At the ML-r2SCAN+rVV10 level, Ca2FSr (Fd-3m) shows a daylight transmittance of a 10 nm film of 64.7 %. According to ML-r2SCAN, Ce3Ge3Zr2 (P63/mcm) has a daylight transmittance of a 10 nm film of 25.0 %. According to ML-r2SCAN, Al4Ca5Mg (P4/mmm) has a daylight transmittance of a 10 nm film of 31.0 %. At the ML-r2SCAN level, Cl5Ni12Sr10Zn3 (C2/m) shows a daylight transmittance of a 10 nm film of 39.5 %.